Estimates for ideal, clean interfaces

Crystal, Functional, Remark, Interfacial work of separation [J m⁻²]
Pm-3m YPt3(100) on Amm2 BaTiO3(010), surrogate r2SCAN+rVV10, this method failed a lab check: work of separation, 1.5
rhombohedral Sb(01-15)/tetragonal CsAuCl₃(112) junction, surrogate r2SCAN+rVV10, this method failed a lab check: work of separation, 0.3
cubic ThGe(100)/tetragonal IrO₂(100) junction, surrogate r2SCAN+rVV10, -, 3.6
cubic Ag(111)/tetragonal Mo₂N(100) junction, surrogate r2SCAN+rVV10, -, 2.2
cubic ZrRh₃(110)/cubic LaZn(100) junction, surrogate r2SCAN+rVV10, -, 4.3
P6/mmm LaCu2(10-10) on Im-3m K(110), surrogate r2SCAN+rVV10, -, 1
R-3m PdCoO2(0001) on R-3m YOF(0001), surrogate r2SCAN+rVV10, this method failed a lab check: work of separation, 0.9
P-3m1 TiTe2(0001) on Cmcm V2B3(111), surrogate r2SCAN+rVV10, -, 0.8
cubic LaMg(110)/cubic TbZn(110) junction, surrogate r2SCAN+rVV10, -, 1.9
hexagonal Tb(10-11)/cubic Al(111) junction, surrogate r2SCAN+rVV10, -, 2.4
cubic Au(100)/tetragonal TaRu(110) junction, surrogate r2SCAN+rVV10, -, 3.8
cubic Pd(111)/hexagonal PdTe(10-10) junction, surrogate r2SCAN+rVV10, -, 2.3
P-6m2 LiPd(10-10) on Pm-3m SrTl(110), surrogate r2SCAN+rVV10, -, 2.5
monoclinic Nb₂Se(001)/cubic TmMg(100) junction, surrogate r2SCAN+rVV10, -, 2.2
cubic KI(110)/tetragonal AlGaAs₂(100) [zincblende (110)] junction, surrogate r2SCAN+rVV10, -, 0.4
cubic TiRe(110)/tetragonal NbRu(101) junction, surrogate r2SCAN+rVV10, -, 6.4
I-4 Zr3Te(100) on Pm-3m HfRu(100), surrogate r2SCAN+rVV10, -, 4.4
Fm-3m Ir2P(110) on P63/mmc WS2(0001), surrogate r2SCAN+rVV10, this method failed a lab check: work of separation, 1
trigonal Ti₂O(0001)/rhombohedral MoB₂(10-14) junction, surrogate r2SCAN+rVV10, -, 5.6
cubic ThN(111)/hexagonal Er(0001) junction, surrogate r2SCAN+rVV10, -, 3.6
Ga(010) on Pd-ended PdCoO2(0001) (delafossite structure), surrogate r2SCAN+rVV10, "this method has passed no lab check, and failed one on pairs that react", 4.1
hexagonal V₂AlC(0001)/cubic InAs(110) junction, surrogate r2SCAN+rVV10, this method failed a lab check: work of separation, 2.8
rhombohedral RbSmS₂(0001)/cubic ZrO₂(111) junction, surrogate r2SCAN+rVV10, -, 0.2
cubic Li(100)/orthorhombic ZrGe₂(010) junction, surrogate r2SCAN+rVV10, -, 2.4